{"compound": "InIr/a-ZrO₂ gate stack", "method": "ML-DFT-r2SCAN", "remark": "a learned potential made the glass", "unrelaxed work of separation [J m⁻²]": 0.80}
{"compound": "Sc/a-Al₂O₃ gate stack", "method": "ML-DFT-r2SCAN", "remark": "a learned potential made the glass", "unrelaxed work of separation [J m⁻²]": 4.60}
{"compound": "FeRh/a-HfO₂ gate stack", "method": "ML-DFT-r2SCAN", "remark": "a learned potential made the glass", "unrelaxed work of separation [J m⁻²]": 1.87}
{"compound": "crystalline Au3Ru on amorphous Al2O3", "method": "ML-DFT-r2SCAN", "remark": "a learned potential made the glass", "unrelaxed work of separation [J m⁻²]": 0.81}
{"compound": "crystalline NbNi/a-ZrO₂ gate stack, with 7 O/nm² at the interface", "method": "ML-DFT-r2SCAN", "remark": "a learned potential made the glass", "unrelaxed work of separation [J m⁻²]": 3.23}
{"compound": "crystalline Ti₃ZrN₄/a-SiO₂ gate stack", "method": "ML-DFT-r2SCAN", "remark": "a learned potential made the glass", "unrelaxed work of separation [J m⁻²]": 0.94}
{"compound": "largely disordered TaRu on amorphous ZrO2", "method": "ML-DFT-r2SCAN", "remark": "a learned potential made the glass", "unrelaxed work of separation [J m⁻²]": 3.84}
{"compound": "crystalline MoWN₂/a-Al₂O₃ gate stack, with 2 O/nm² at the interface", "method": "ML-DFT-r2SCAN", "remark": "a learned potential made the glass", "unrelaxed work of separation [J m⁻²]": 2.60}